Learned estimates of DFT results for materials that may not exist (not simulated directly):

| Crystal | Symmetry | Functional | Remark | Estimated bandgap energy [eV] |
|---|---|---|---|---|
| NdHfTiMoPt | F-43m | ML-r²SCAN | 4f levels left out | 0.0 |
| Hf7ZrO16 | Pm | ML-r²SCAN | - | 4.6 |